Estimates for ideal, clean interfaces

At the ML-predicted r2SCAN+rVV10 level, ThN(100) (Fm-3m) with a Ti2O3(0001) (R-3c) overlayer shows an interfacial work of separation of 2.66 J m⁻².

At the ML-predicted r2SCAN+rVV10 level, AgScSe2(0001) (P-3m1) with a ZrPtGe(001) (Pnma) overlayer (remark: this method failed a lab check: work of separation) shows an interfacial work of separation of 1.83 J m⁻².